the AlAs–In0.125Ga0.875As0.4375P0.5625 heterointerface, coherently strained to (001)-oriented AlAs0.9375P0.0625 was studied in ML-HSE06 with spin–orbit coupling (remark: this method failed a lab check), where its hole barrier from the first layer into the second equals -0.39 eV.
Within ML-HSE06 with spin–orbit coupling, Al0.375Ga0.625As/AlAs0.8125Sb0.1875 on InP(001) (remark: this method failed a lab check) is found to have a hole barrier from the first layer into the second of 0.19 eV.
Within ML-HSE06 with spin–orbit coupling, the SiGe (Ge content 93.75%)–SiGe (Ge content 96.875%) heterointerface, coherently strained to (001)-oriented Si0.5Ge0.5 (remark: this method failed a lab check) is found to have a hole barrier from the first layer into the second of -0.03 eV.
the In0.3125Al0.6875As0.6875P0.3125–Ge heterointerface, coherently strained to (001)-oriented Zn0.6875Mg0.3125Se was studied in ML-HSE06 with spin–orbit coupling (remark: this method failed a lab check), where its hole barrier from the first layer into the second equals -1.09 eV.